Estimated by a model fitted to DFT

According to estimated HSE06, the Cl-Ru pair (Cl_C–Ru_C) in 4H-silicon carbide has a binding energy (positive if they attract) (Cl_C(+3) + Ru_C(+2) → Cl_C–Ru_C(+5)) of -1.93 eV.
According to ML-estimated HSE06, B on Hf's site next to interstitial Mn in HfZrO4 in Pc (an ordered alloy) has a binding energy (positive if they attract) (B_Hf(-1) + Mn_i(0) → B_Hf–Mn_i(-1)) of 1.51 eV.
According to surrogate HSE06, the Hf-Li pair (Hf_Zr–Li_i) in monoclinic zirconium dioxide in #14 (remark: shallow levels aren't counted) has a transition level above valence band (+1/-1) of 5.06 eV.
At the ML-predicted HSE06 level, the Ba-vacancy pair (Ba_Hf–V_O) in ferroelectric orthorhombic hafnia shows a binding energy (positive if they attract) (Ba_Hf(-2) + v_O(+2) → Ba_Hf–v_O(0)) of 2.53 eV.
At the ML-estimated HSE06 level, the B-N pair (B_Ga–N_i) in monoclinic gallium(III) oxide shows a binding energy (positive if they attract) (B_Ga(0) + N_i(+1) → B_Ga–N_i(+1)) of 0.99 eV.
At the surrogate HSE06 level, the Cd-Mg pair (Cd_Si–Mg_Si) in alpha-quartz silicon dioxide shows a binding energy (positive if they attract) (Fermi level at mid-gap) of -0.79 eV.